Estimates, from a fitted model

# ML-estimated band gap [eV]
Cu2MgO6W | 2.39
Cd0.97Zn0.03Te | 1.52
Br4Cs2I4SrZr | 2.79
Bi4Te2.51O0.49Se3I0.011 | 0.31
LaScTe0.1S2.9 | 1.95
LaGa3B4O12 | 5.97
Ga0.11AsIn0.89 | 0.49
orthorhombic F7H15N6Nb2 (space group Cmcm) | 4.57
ClCsI6P2 | 2.19
CsSb0.9In0.1Te2 | 0.65
KCo(IO3)4 | 2.95
BaCuSe3Tm | 1.99
Cs2SnI0.2Cl5.8 | 4.13
AgBaLiS4Sn | 2.24
cubic CsNa1.8Ag0.2Sb (space group Fm-3m) | 1.08
CaMn3O4 | 3.43